Values estimated by a neural network for known or invented materials

crystal; method; remark; formation energy [eV per atom]
a-Si0.81Y0.19O1.096N0.54; ML-r2SCAN+rVV10; a learned potential made the glass; -2.44